Surrogate-model predictions

- Os(0001) on top of TaSi2(0001): ML-estimated r²SCAN+rVV10 (remark: this method has passed no lab check, and failed one on pairs that react) work of separation 4.79 J m-2